Q: What does ML-r2SCAN+rVV10 with HSE06 band edges give for I-42d CuAlS2(101) on Fd-3m Ge(110), fit 2?
A: The valence offset (film less substrate) is -1.46 eV.

Task: estimate the ML-r2SCAN+rVV10 with HSE06 band edges result for AlGaN2(100) [wurtzite (11-20)] on PbF2(110).
Answer: valence offset (film less substrate) 1.75 eV

Task: estimate the ML-r2SCAN+rVV10 with HSE06 band edges result for CaZn2P2(0001) on ScAlCO(01-12).
Answer: valence offset (film less substrate) -0.25 eV

Q: What does ML-r2SCAN+rVV10 with HSE06 band edges give for In2O3(100) on Sc2O3(100)?
A: The valence offset (film less substrate) is 0.20 eV.